Formula & Symmetry & System & Functional & Remark & Defect formation enthalpy with the Fermi energy at midgap [eV] \\
\hline
Mg₄P₆ON₁₂ & I4̄3m & oxygen interstitial, in the growth limit that most favours this defect & ML-r²SCAN with HSE06 band edges & further charges may be stable & 3.00 \\